# Estimates from a network trained on simulations for possibly hypothetical materials (not first-principles results)

[ML-r²SCAN+D4] RbNa2Pa3Br18 (Pc), (10-1) face: ionization energy = 7.22 eV
[ML-r²SCAN] In8AsP7 (Pm), (111) face: ionization energy = 5.31 eV
[ML-r²SCAN] LaPtNbO6 (Pna21), (011) face: ionization energy = 5.09 eV
[ML-DFT-LDA] BiSbTe3 (Pnma), (010) face: ionization energy = 5.04 eV
[ML-r²SCAN+rVV10] HfTi2O5 (Cmc21), (010) surface: ionization energy = 3.83 eV
[ML-r²SCAN+rVV10] SbTeCl (Pnma), (101) surface: ionization energy = 5.90 eV
[ML-r²SCAN] Cs2NaGaBr6 (Fm-3m), (111) face: ionization energy = 5.78 eV
[ML-r²SCAN] Cu2Ti6O13 (C2/m), (31-1) face: ionization energy = 5.73 eV
[ML-r²SCAN+rVV10] Dy2SeS5 (P21/m), (100) face (remark: 4f levels left out): ionization energy = 5.85 eV
[ML-r²SCAN+rVV10] SrCl2 (Fm-3m), (111) face: ionization energy = 7.63 eV
[ML-r²SCAN] AgZnF5 (C2/c), (20-1) face: ionization energy = 8.77 eV
[ML-r²SCAN+U] CuNb2O6 (Immm), (105) face: ionization energy = 7.18 eV
[ML-r²SCAN+rVV10] BeCdSn2P4 (I-4), (103) face: ionization energy = 5.38 eV
[ML-r²SCAN+U] NiWO4 (P2/c), (010) face: ionization energy = 6.94 eV
[ML-r²SCAN] RbLaTa2O7 (Cmc21), (100) face: ionization energy = 4.38 eV
[ML-r²SCAN+rVV10] CaDyO(BO3) (Pnma), (210) face (remark: 4f levels left out): ionization energy = 5.78 eV